# ML estimates for known or invented materials (not calculations)

| crystal | space group | case | method | remark | result |
|---|---|---|---|---|---|
| Zr2H27C14N8O4F11 | Pnma, orthorhombic | - | ML-r²SCAN+rVV10 | - | modulus of rigidity (G) 9.4 GPa |
| amorphous Si0.44B0.42Y0.14Ox | - | - | ML-r²SCAN+rVV10 | a learned potential made the glass | formation energy per atom -2.92 eV atom⁻¹ |
| calcium zinc manganese fluoride (CaZnMnF6) | P-31c, trigonal | - | ML-r²SCAN+U | - | incompressibility 83 GPa |
| TiN(100)–PtSe2 monolayer interface | - | - | ML-r²SCAN+rVV10 with HSE06 band edges | this method failed a lab check | n-SBH 0.49 eV |
| Rh(111)–MoSi2N4 monolayer interface | - | - | ML-r²SCAN+rVV10 | - | ideal work of separation (unrelaxed) 0.55 J/m2 |
| Sr4Ca2Ga9Sn3 intermetallic | F-43m, cubic | - | ML-r2SCAN | - | modulus of rigidity (G) 25.6 GPa |
| La6Hg4Ge3Te5Se2 | R-3m | at 300 K | ML-r²SCAN+rVV10 | - | kL (no isotope scattering) 1.35 W/(m·K) |
| CoSr/amorphous HfO2 gate stack | - | - | ML-r2SCAN | a learned potential made the glass | work of separation W_sep without relaxation 2.34 J/m2 |
| sodium platinum phosphide (NaPt3P2) | Imm2, orthorhombic | - | ML-r2SCAN | - | ΔHf -0.60 eV atom⁻¹ |
| Cu3Au(111) on Nb2O5(110) (B-type pentoxide structure) | - | - | ML-r²SCAN+rVV10 | this method failed a lab check | work of separation W_sep 0.89 J/m2 |
| Na3PaF8(001) [I4/mmm] covered by Al(100) [Fm-3m] | - | - | ML-r²SCAN+rVV10 | this method failed a lab check | work of separation W_sep 0.24 J/m2 |
| Ti3Nb3NiSn2C3 (001) | P4/mmm, tetragonal | - | an ML model of the study of adsorption in HSE06+D4 (starting from r²SCAN's structures) | - | H adsorption energy (HSE06+D4) -0.19 eV |
| calcium magnesium beryllium selenide (CaMgBe2Se5) | Cc, monoclinic | - | ML-r2SCAN | - | r2SCAN high-frequency relative permittivity 6.03 |
| Pd | Fm-3m | dilute Ga solute | ML-r2SCAN | - | E_sol relative to the pure solute element -2.02 eV |
| In0.125Ga0.875N/Al0.625Ga0.375N heterojunction, strained to GaN (10−10) | - | - | ML-HSE06 with spin–orbit coupling | this method failed a lab check | conduction band step from In0.125Ga0.875N to Al0.625Ga0.375N 0.95 eV |
| zirconium niobium ruthenium boride (Zr2NbRu5B2) | P4/mbm, tetragonal | (310)-oriented surface | ML-r2SCAN | - | E_vac − EF 4.18 eV |
| CaPd5 | P6/mmm | (11-20) surface | ML-r2SCAN | - | DFT-r2SCAN CO adsorption energy -2.22 eV |
| TmIr | Pm-3m | (110) surface | ML-r2SCAN | - | specific surface energy 1.71 J/m2 |
| CsLiMgH4 | P63 | neutral Li vacancy, Li-rich | ML-r2SCAN | - | defect formation enthalpy ΔHf 2.88 eV |
| AlSn intermetallic | I41/amd, tetragonal | - | ML-r2SCAN | - | incompressibility 60 GPa |
| Ga(010) on Nb2O5(110) (B-type pentoxide structure) | - | - | ML-r²SCAN+rVV10 with HSE06 band edges | - | n-SBH 0.74 eV |
| Bi(0001)–MoS2 monolayer interface | - | - | ML-r²SCAN+rVV10 | - | ideal work of separation (unrelaxed) 0.30 J/m2 |
| Sr3PdOs6Si2 | I4mm | - | ML-r2SCAN | - | estimated bandgap 0.00 eV |
| SrCaGaSbN4 | P1 | - | ML-r2SCAN | - | lattice contribution to the thermal conductivity at 300 K (directional average, single isotope per element, r2SCAN + BTE) 4.1 W/(m·K) |
| Sc9Ti10N2O30 | P-1, triclinic | - | ML-r²SCAN+U | - | modulus of rigidity (G) 88 GPa |
| RbCd3GePt3F23 | P4/mmm | - | ML-HSE06 | - | estimated bandgap 4.03 eV |
| Ba3RuP3 | Pnma | (101) surface | ML-BEEF-vdW, on RPBE's structures | - | adsorption energy ΔE_ads of OH calculated with the BEEF-vdW functional -1.50 eV |
| YSn2O3Br | P21, monoclinic | - | ML-r2SCAN | - | modulus of rigidity (G) 20.7 GPa |
| Pd3Sn(111) [Pm-3m] covered by SnS2(0001) [P-3m1] | - | - | ML-r²SCAN+rVV10 | this method failed a lab check | work of separation W_sep 1.15 J/m2 |
| amorphous silicon magnesium lanthanum oxynitride (Si0.49Mg0.26La0.25O0.6N0.677) | - | - | ML-r²SCAN+rVV10 | a learned potential made the glass | Young modulus 121 GPa |
| NH4Li(NH3)4GeNH2S3·NH3 | P-1 | - | ML-r²SCAN+rVV10 | - | incompressibility 17.9 GPa |
| Cu2Ni4SnRh10 intermetallic | Pmmm, orthorhombic | - | ML-r2SCAN | - | bulk resistivity at room temperature 21.8 μΩ-cm |